# Values estimated by a neural network for known or invented materials (not simulated directly)

formula  space group  method  vibrational free energy (298 K) [meV/atom]
CaPd(BO3)2  R-3  ML-r2SCAN  82
Ba1 Sb3  P6<sub>3</sub>/mmc  ML-r2SCAN  -75
ZrCoBi  F-43m  ML-r2SCAN  -22
F4 K2 Sn1  I4/mmm  ML-r²SCAN+U  -33
Ca1 Co3 Cr1 Mg1 Te8  P6<sub>3</sub>  ML-r2SCAN  -42
K3 P2 S8 Tb1  C2/c  ML-r²SCAN+rVV10  -10
Lu7 Ni6 O16  I-43d  ML-r2SCAN  25
Ga2 Ir4 Y3  C2/m  ML-r2SCAN  -41